Values estimated by a neural network.

- Ca3Tc4O12 (calcium technetium oxide) [Im-3m, cubic], (210) surface: ML-DFT (r2SCAN) specific surface energy 1.37 J/m²
- (001) AlCu4La5Na2Sn4 surface [P-1, triclinic]: ML-r2SCAN+rVV10 specific surface energy 0.68 J/m²